Ta₂Co/AlAs(110) Schottky contact
functional: ML-r²SCAN with HSE06 band edges
remark: this method failed a lab check
n-type Schottky barrier: 0.75 eV

CuAl on Si(111), with segregated Pd
functional: ML-r²SCAN with HSE06 band edges
remark: this method failed a lab check
n-type Schottky barrier: 0.55 eV

Zr₂Cu/4H-SiC(0001) Schottky contact
functional: ML-r²SCAN with HSE06 band edges
remark: this method failed a lab check
n-type Schottky barrier: 1.21 eV

Ni₂Si/H-terminated diamond(110) Schottky contact
functional: ML-r²SCAN with HSE06 band edges
remark: this method failed a lab check
n-type Schottky barrier: 4.91 eV

V₃Si/GaN(10-10) Schottky contact
functional: ML-r²SCAN with HSE06 band edges
remark: this method failed a lab check
n-type Schottky barrier: 0.76 eV

Gd/diamond(110) Schottky contact
functional: ML-r²SCAN with HSE06 band edges
remark: this method failed a lab check; 4f levels left out
n-type Schottky barrier: 4.18 eV

MgIr₂/In₂AsP(110) Schottky contact
functional: ML-r²SCAN with HSE06 band edges
remark: this method failed a lab check
n-type Schottky barrier: -0.14 eV

V₃Si/4H-SiC(000-1) Schottky contact
functional: ML-r²SCAN with HSE06 band edges
remark: this method failed a lab check
n-type Schottky barrier: 1.28 eV